Machine-learning estimates, not calculations

Cmcm YGe(111) on P4/mmm PdHg(110); ML-estimated r2SCAN+rVV10; interfacial work of separation: 1.94 J/m2
Pm-3m TaIr3(110) on R-3c LaAlO3(11-20); ML-estimated r2SCAN+rVV10 (remark: this method failed a lab check: work of separation); interfacial work of separation: 2.3 J/m2
Y(0001) on C(110) (diamond structure); ML-estimated r2SCAN+rVV10 (remark: this method failed its lab check); interfacial work of separation: 4.72 J/m2
Fm-3m Co2FeAl(100) on F-43m CdTe(100); ML-estimated r2SCAN+rVV10 (remark: this method failed a lab check: work of separation); interfacial work of separation: 2 J/m2
SrGa4 (112)/Rh2P (100) interface; ML-estimated r2SCAN+rVV10; interfacial work of separation: 3.74 J/m2
Fm-3m Ir(100) on Pm-3m TbZn(111); ML-estimated r2SCAN+rVV10; interfacial work of separation: 4.82 J/m2
P21/m Ta2Se3(10-1) on Fm-3m Fe3Si(110); ML-estimated r2SCAN+rVV10; interfacial work of separation: 1.37 J/m2
Ti8C5 (01-12)/Cr3C2 (001) interface; ML-estimated r2SCAN+rVV10; interfacial work of separation: 3.99 J/m2
I41md NbP(001) on F-43m SiC(110); ML-estimated r2SCAN+rVV10 (remark: this method failed a lab check: work of separation); interfacial work of separation: 3.85 J/m2
P21/c Co2Al9(001) on P4/nmm TmOI(001); ML-estimated r2SCAN+rVV10 (remark: this method failed a lab check: work of separation); interfacial work of separation: 0.46 J/m2
Ta (110)/Gd3BiO3 (100) interface; ML-estimated r2SCAN+rVV10 (remark: this method failed a lab check: work of separation); interfacial work of separation: 2.83 J/m2
Co2Si (001)/tetragonal MoO2 (100) interface; ML-estimated r2SCAN+rVV10; interfacial work of separation: 2.07 J/m2
Sn (100)/SnO2 (101) interface; ML-estimated r2SCAN+rVV10 (remark: this method failed a lab check: work of separation); interfacial work of separation: 1.26 J/m2
KCl (001)/Ta (110) interface; ML-estimated r2SCAN+rVV10 (remark: this method failed a lab check: a work of adhesion's change between two substrates); interfacial work of separation: 0.41 J/m2
NdOCl (001)/SrHfO3 (001) interface; ML-estimated r2SCAN+rVV10; interfacial work of separation: 0.82 J/m2
Immm V3B4(001) on R-3m SrNiF6(11-20); ML-estimated r2SCAN+rVV10 (remark: this method failed a lab check: work of separation); interfacial work of separation: 4.72 J/m2
WN (10-10)/Mo2B (001) interface; ML-estimated r2SCAN+rVV10; interfacial work of separation: 3.56 J/m2
TaC (100)/NbRh3 (100) interface; ML-estimated r2SCAN+rVV10; interfacial work of separation: 3.33 J/m2
YOF (01-12)/Xe (111) interface; ML-estimated r2SCAN+rVV10; interfacial work of separation: 0.19 J/m2
SrMg (110)/cubic TaN (100) interface; ML-estimated r2SCAN+rVV10; interfacial work of separation: 1.53 J/m2
Mg (10-11)/PaAs2 (001) interface; ML-estimated r2SCAN+rVV10; interfacial work of separation: 1.39 J/m2
ZrW2 (110)/YPt2 (110) interface; ML-estimated r2SCAN+rVV10; interfacial work of separation: 4.97 J/m2
NiSb2 (010)/Cu2SiS3 (010) interface; ML-estimated r2SCAN+rVV10 (remark: this method failed a lab check: work of separation); interfacial work of separation: 0.98 J/m2
Ti2Se (010)/Hf (10-10) interface; ML-estimated r2SCAN+rVV10; interfacial work of separation: 3.23 J/m2